amorphous Hf53La41Co6 oxide | ML-r2SCAN with HSE06's shift (remark: a learned potential made the glass; this method failed a lab check) | predicted Tauc gap: 4.77 eV
melt-quenched amorphous tantalum aluminum tungsten lead oxynitride (Ta₀.₅₁Al₀.₂₅W₀.₁₆Pb₀.₀₈O₁.₇₁₉N₀.₃₂₇) | ML-r2SCAN with HSE06's shift (remark: a learned potential made the glass; this method failed a lab check) | predicted Tauc gap: 3.74 eV